Q: What does ML-r2SCAN with HSE06's shift give for non-crystalline silicon boron titanium oxide (Si0.71B0.25Ti0.04O1.875) (remark: a learned potential made the glass; this method failed a lab check)?
A: The n at 633 nm is 1.477.

Task: estimate the ML-r2SCAN with HSE06's shift result for non-crystalline Ti-B-O (cation ratio Ti:B = 78:22) (remark: a learned potential made the glass; this method failed a lab check).
Answer: n at 633 nm 2.254

Task: estimate the ML-r2SCAN with HSE06's shift result for non-crystalline La-Nb-O (cation ratio La:Nb = 92:8) (remark: a learned potential made the glass; this method failed a lab check).
Answer: n at 633 nm 2.093

Q: What does ML-r2SCAN with HSE06's shift give for non-crystalline magnesium indium gallium zinc oxide (Mg0.41In0.34Ga0.14Zn0.11O1.24) (remark: a learned potential made the glass; this method failed a lab check)?
A: The n at 633 nm is 1.938.

Q: What does ML-r2SCAN with HSE06's shift give for amorphous Hf85P15 oxide (remark: a learned potential made the glass; this method failed a lab check)?
A: The n at 633 nm is 1.991.

Task: estimate the ML-r2SCAN with HSE06's shift result for non-crystalline zinc tungsten tin indium oxide (Zn0.64W0.2Sn0.09In0.07O1.525) (remark: a learned potential made the glass; this method failed a lab check).
Answer: n at 633 nm 2.031

Q: What does ML-r2SCAN with HSE06's shift give for non-crystalline niobium titanium silicon magnesium oxide (Nb0.63Ti0.18Si0.14Mg0.05O2.265) (remark: a learned potential made the glass; this method failed a lab check)?
A: The n at 633 nm is 2.087.

Q: What does ML-r2SCAN with HSE06's shift give for amorphous Al56Zr29La15 oxide (remark: a learned potential made the glass; this method failed a lab check)?
A: The n at 633 nm is 1.905.

Task: estimate the ML-r2SCAN with HSE06's shift result for amorphous As40Ga35Ge25 oxide (remark: a learned potential made the glass; this method failed a lab check).
Answer: n at 633 nm 1.755

Q: What does ML-r2SCAN with HSE06's shift give for non-crystalline Si0.514C0.486:H (26 at.% H, ρ = 1.987 g/cm³) (remark: a learned potential made the glass; this method failed a lab check)?
A: The n at 633 nm is 2.243.

Task: estimate the ML-r2SCAN with HSE06's shift result for non-crystalline H-C-O-Ir (31 at.% C, 8 at.% O and 6 at.% Ir, balance H, ρ = 1.916 g/cm³) (remark: a learned potential made the glass; this method failed a lab check).
Answer: n at 633 nm 2.071

Q: What does ML-r2SCAN with HSE06's shift give for non-crystalline aluminum zirconium oxide (Al0.62Zr0.38O1.69) (remark: a learned potential made the glass; this method failed a lab check)?
A: The n at 633 nm is 1.908.

Task: estimate the ML-r2SCAN with HSE06's shift result for non-crystalline PAlON (19.9 at.% P, 13.8 at.% Al, 58.4 at.% O and 8 at.% N) (remark: a learned potential made the glass; this method failed a lab check).
Answer: n at 633 nm 1.585

Task: estimate the ML-r2SCAN with HSE06's shift result for amorphous Al49Si34La17 oxide (remark: a learned potential made the glass; this method failed a lab check).
Answer: n at 633 nm 1.677

Task: estimate the ML-r2SCAN with HSE06's shift result for non-crystalline tantalum zirconium silicon strontium oxide (Ta0.53Zr0.21Si0.2Sr0.06O2.205) (remark: a learned potential made the glass; this method failed a lab check).
Answer: n at 633 nm 1.968

Task: estimate the ML-r2SCAN with HSE06's shift result for non-crystalline boron silicon aluminum calcium oxide (B0.47Si0.36Al0.12Ca0.05O1.655) (remark: a learned potential made the glass; this method failed a lab check).
Answer: n at 633 nm 1.486

Task: estimate the ML-r2SCAN with HSE06's shift result for amorphous Nb81Cu7La7Si5 oxide (remark: a learned potential made the glass; this method failed a lab check).
Answer: n at 633 nm 2.113

Task: estimate the ML-r2SCAN with HSE06's shift result for non-crystalline aluminum zirconium silicon oxide (Al0.42Zr0.41Si0.17O1.79) (remark: a learned potential made the glass; this method failed a lab check).
Answer: n at 633 nm 1.877

Task: estimate the ML-r2SCAN with HSE06's shift result for non-crystalline lanthanum hafnium niobium oxide (La0.67Hf0.26Nb0.07O1.7) (remark: a learned potential made the glass; this method failed a lab check).
Answer: n at 633 nm 2.079

Task: estimate the ML-r2SCAN with HSE06's shift result for non-crystalline SiB0.088N0.163 (ρ = 2.483 g/cm³) (remark: a learned potential made the glass; this method failed a lab check).
Answer: n at 633 nm 3.96

Task: estimate the ML-r2SCAN with HSE06's shift result for amorphous Si57N27B16 at 2.233 g/cm³ (remark: a learned potential made the glass; this method failed a lab check).
Answer: n at 633 nm 3.30

Q: What does ML-r2SCAN with HSE06's shift give for non-crystalline AlScON (36.1 at.% Al, 9 at.% Sc, 29.1 at.% O and 25.8 at.% N) (remark: a learned potential made the glass; this method failed a lab check)?
A: The n at 633 nm is 1.992.

Task: estimate the ML-r2SCAN with HSE06's shift result for non-crystalline Hf/Si-doped ZrO2 (9 cation % Hf and 9 cation % Si) (remark: a learned potential made the glass; this method failed a lab check).
Answer: n at 633 nm 2.138

Q: What does ML-r2SCAN with HSE06's shift give for non-crystalline Pd-H-C (11 at.% H and 6 at.% C, balance Pd, ρ = 1.996 g/cm³) (remark: a learned potential made the glass; this method failed a lab check)?
A: The n at 633 nm is 2.299.

Q: What does ML-r2SCAN with HSE06's shift give for amorphous Ta76Ge17Si7 oxide (remark: a learned potential made the glass; this method failed a lab check)?
A: The n at 633 nm is 1.988.

Task: estimate the ML-r2SCAN with HSE06's shift result for non-crystalline Si-doped SnO2 (11 cation % Si) (remark: a learned potential made the glass; this method failed a lab check).
Answer: n at 633 nm 2.019

Q: What does ML-r2SCAN with HSE06's shift give for non-crystalline boron zinc oxide (B0.57Zn0.43O1.285) (remark: a learned potential made the glass; this method failed a lab check)?
A: The n at 633 nm is 1.683.

Q: What does ML-r2SCAN with HSE06's shift give for non-crystalline indium gallium aluminum germanium oxide (In0.64Ga0.23Al0.08Ge0.05O1.525) (remark: a learned potential made the glass; this method failed a lab check)?
A: The n at 633 nm is 2.024.

Task: estimate the ML-r2SCAN with HSE06's shift result for amorphous Nb52La39Si9 oxide (remark: a learned potential made the glass; this method failed a lab check).
Answer: n at 633 nm 2.061

Task: estimate the ML-r2SCAN with HSE06's shift result for non-crystalline germanium aluminum oxide (Ge0.63Al0.37O1.815) (remark: a learned potential made the glass; this method failed a lab check).
Answer: n at 633 nm 1.686

Task: estimate the ML-r2SCAN with HSE06's shift result for non-crystalline silicon lithium tungsten oxide (Si0.71Li0.17W0.12O1.865) (remark: a learned potential made the glass; this method failed a lab check).
Answer: n at 633 nm 1.567

Task: estimate the ML-r2SCAN with HSE06's shift result for non-crystalline yttrium silicon titanium oxide (Y0.5Si0.39Ti0.11O1.75) (remark: a learned potential made the glass; this method failed a lab check).
Answer: n at 633 nm 1.845